Surrogate-model predictions

Q: What does surrogate r2SCAN+rVV10 give for the orthorhombic ScSi (111)/rutile IrO2 (100) interface?
A: The work of separation is 4.7 J/m².

Q: What does surrogate r2SCAN+rVV10 give for the tetragonal Hf3Te2 (001)/tetragonal SrWO4 (112) interface (remark: this method failed a lab check: work of separation)?
A: The work of separation is 0.4 J/m².